Machine-learning estimates, not calculations

Task: estimate the surrogate r2SCAN+rVV10 result for I4/mmm WSi2(001) on Cmcm CrB(111).
Answer: work of separation per unit area 3.64 J m⁻²

Task: estimate the surrogate r2SCAN+rVV10 result for the CsCl-type TiRe(100)/hexagonal Ta₂AlC(0001) interface.
Answer: work of separation per unit area 5.98 J m⁻²

Q: What does surrogate r2SCAN+rVV10 give for the rock-salt NbN(100)/orthorhombic V₆Si₅(110) interface?
A: The work of separation per unit area is 2.69 J m⁻².

Task: estimate the surrogate r2SCAN+rVV10 result for the tetragonal Ir₃Si(001)/tetragonal Sr₂ZnN₂(001) interface (remark: this method failed a lab check: work of separation).
Answer: work of separation per unit area 2.3 J m⁻²

Task: estimate the surrogate r2SCAN+rVV10 result for the tetragonal Nb₅Te₄(110)/trigonal ZrS₂(0001) interface (remark: this method failed a lab check: work of separation).
Answer: work of separation per unit area 0.38 J m⁻²

Task: estimate the surrogate r2SCAN+rVV10 result for Pm-3m NbIr3(110) on F-43m GaAs(100) (remark: this method failed a lab check: work of separation).
Answer: work of separation per unit area 3.33 J m⁻²

Task: estimate the surrogate r2SCAN+rVV10 result for the rhombohedral Ni₃Se₂(101̄1)/face-centered cubic Al(100) interface.
Answer: work of separation per unit area 1.56 J m⁻²

Task: estimate the surrogate r2SCAN+rVV10 result for the cubic BaSnO₃(110)/rhombohedral InGaZnO₄(112̄0) interface.
Answer: work of separation per unit area 1.53 J m⁻²

Q: What does surrogate r2SCAN+rVV10 give for the body-centered cubic Ta(111)/orthorhombic Fe₃C(010) interface?
A: The work of separation per unit area is 4.86 J m⁻².

Q: What does surrogate r2SCAN+rVV10 give for the inverse perovskite K₃AuO(110)/TiO₂(101) [I4₁/amd] interface?
A: The work of separation per unit area is 0.77 J m⁻².

Q: What does surrogate r2SCAN+rVV10 give for Im-3m Fe(110) on F-43m BeS(111)A (remark: this method failed a lab check: work of separation)?
A: The work of separation per unit area is 1.49 J m⁻².

Q: What does surrogate r2SCAN+rVV10 give for the monoclinic Pt₃Si(101̄)/cubic ScPt₃(110) interface?
A: The work of separation per unit area is 3.74 J m⁻².

Q: What does surrogate r2SCAN+rVV10 give for the tetragonal TaP(001)/tetragonal Sn(110) interface?
A: The work of separation per unit area is 3.41 J m⁻².

Q: What does surrogate r2SCAN+rVV10 give for the hexagonal Sc₅Si₃(0001)/orthorhombic YCuS₂(001) interface (remark: this method failed a lab check: work of separation)?
A: The work of separation per unit area is 1.6 J m⁻².

Q: What does surrogate r2SCAN+rVV10 give for Im-3m Li(110) on Pm-3m LaB6(111)?
A: The work of separation per unit area is 1.4 J m⁻².

Q: What does surrogate r2SCAN+rVV10 give for the hexagonal Ti₂GaC(0001)/cubic MgAl₂O₄(111) interface (remark: this method failed a lab check: work of separation)?
A: The work of separation per unit area is 2.67 J m⁻².

Q: What does surrogate r2SCAN+rVV10 give for the hexagonal InGaO₃(101̄2)/rhombohedral AgScO₂(011̄2) interface?
A: The work of separation per unit area is 1.86 J m⁻².

Task: estimate the surrogate r2SCAN+rVV10 result for the face-centered cubic Pd(100)/defect chalcopyrite ZnIn₂Te₄(100) interface (remark: this method failed a lab check: work of separation).
Answer: work of separation per unit area 1.95 J m⁻²

Q: What does surrogate r2SCAN+rVV10 give for Cmcm VB(010) on Pm-3m YPd3(100)?
A: The work of separation per unit area is 5.33 J m⁻².

Q: What does surrogate r2SCAN+rVV10 give for the hexagonal MnSb(101̄0)/CsCl-type ErMg(100) interface?
A: The work of separation per unit area is 2.33 J m⁻².

Q: What does surrogate r2SCAN+rVV10 give for the γ-Mg₂GeO₄(111)/orthorhombic SrCO₃(001) interface?
A: The work of separation per unit area is 1.52 J m⁻².

Task: estimate the surrogate r2SCAN+rVV10 result for the cubic YH₂(111)/matlockite-type BaHBr(001) interface (remark: this method failed a lab check: work of separation).
Answer: work of separation per unit area 0.29 J m⁻²

Task: estimate the surrogate r2SCAN+rVV10 result for LaGaO₃(010) with a Ta(110) overlayer (remark: this method failed a lab check: a work of adhesion's change between two substrates).
Answer: interface separation energy 3.54 J m⁻²

Q: What does surrogate r2SCAN+rVV10 give for the hexagonal Tm(101̄0)/trigonal MgI₂(0001) interface (remark: this method failed a lab check: work of separation)?
A: The work of separation per unit area is 0.58 J m⁻².

Q: What does surrogate r2SCAN+rVV10 give for the cubic Li₂Te(111)/tetragonal Cu₂HgGeS₄(001) interface?
A: The work of separation per unit area is 0.47 J m⁻².

Q: What does surrogate r2SCAN+rVV10 give for Pm-3m Cu3Au(110) on P-3m1 Ag2BaS2(0001) (remark: this method failed a lab check: work of separation)?
A: The work of separation per unit area is 1.78 J m⁻².

Q: What does surrogate r2SCAN+rVV10 give for the B35 CoSn(101̄0)/cubic CsPbCl₃(100) interface (remark: this method failed a lab check: work of separation)?
A: The work of separation per unit area is 1.02 J m⁻².

Task: estimate the surrogate r2SCAN+rVV10 result for the hexagonal MnSb(101̄0)/γ-Mg₂GeO₄(110) interface (remark: this method failed a lab check: work of separation).
Answer: work of separation per unit area 1.65 J m⁻²

Q: What does surrogate r2SCAN+rVV10 give for Pm-3m MgAg(100) on R-3c AlF3(10-14) (remark: this method failed a lab check: work of separation)?
A: The work of separation per unit area is 0.76 J m⁻².

Task: estimate the surrogate r2SCAN+rVV10 result for Pnma Ru2Si(001) on Pm-3m YbHg(100).
Answer: work of separation per unit area 2.83 J m⁻²

Q: What does surrogate r2SCAN+rVV10 give for I-42d CdGeAs2(100) on Fm-3m CaS(100)?
A: The work of separation per unit area is 0.63 J m⁻².

Q: What does surrogate r2SCAN+rVV10 give for the trigonal TiSe₂(0001)/cubic ZnTe(100) interface (remark: this method failed a lab check: work of separation)?
A: The work of separation per unit area is 0.35 J m⁻².